non-crystalline SrGaOxNy (Sr:Ga = 55:45, O:N = 68:32) by ML-HSE06 (remark: a learned potential made the glass) → estimated bandgap energy with band tails included 2.86 eV
Ti-Cu-Ga compound Ti2CuGa3 (space group P4_12_12, no. 92), (302) facet by ML-r2SCAN → work function 4.36 eV